Surrogate-model predictions

- 4H-SiC, F_i-N_i complex: ML-HSE06 pair binding energy for a Fermi level at mid-gap 1.2 eV
- polar orthorhombic HfO2, one N atom in place of a host O atom directly beside one Cr atom in an interstitial position: ML-predicted HSE06 binding energy of the pair in charge state +1 1.17 eV